# Learned estimates of DFT results

FrBiS2 in C2/c | ML-r2SCAN | shear modulus μ: 5 GPa
VPt12Ga3 in P4/mmm | ML-r2SCAN | shear modulus μ: 85 GPa